Estimates only: a machine-learned model predicted what each named method would give, and no value below is a calculation or measurement. Some random noise has been added.

Next is the S_i defect at the Si(111) face beneath a layer of TiCu2Al (relaxed from COD 1541231) (remark: an idealized interface), where ML-predicted r2SCAN puts the solute segregation energy (energy with the dopant at its preferred interface site less that with it in the semiconductor) at about -2.74 eV.
The ML-predicted HSE06 trapping energy (energy released when the neutral cluster binds one more neutral interstitial) for the defect in Ge (Fd-3m) made by adding the O interstitial to a vacant site bordered by three S in substitutional positions is about 1.4 eV.
Here the total binding energy for the vacancy-dopant cluster Te2Zn2V in silicon (remark: all defects neutral) is given by ML-predicted HSE06 as 9.7 eV.
[ML-predicted HSE06] The incremental binding energy (separate cluster and interstitial minus the combined complex, all neutral) for Ti at an interstitial site trapped by a monovacancy with one S substituted in its first shell in germanium is about 3.3 eV.
